Machine-learning estimates, not calculations

With ML-r2SCAN+rVV10, we obtain for rhombohedral Sb2Te3 (0001) with a rhombohedral Cs2O (0001) overlayer a W_sep of 0.5 J/m².